Surrogate-model predictions

We ran estimated HSE06 hybrid DFT on a gallium atom occupying a zirconium lattice site adjacent to a potassium interstitial (Ga_Zr–Kᵢ) in baddeleyite (ZrO₂) and found that its binding energy of the complex (positive = bound) for Ga_Zr′ + Kᵢ• ⇌ (Ga_Zr–Kᵢ)× is 0.86 eV.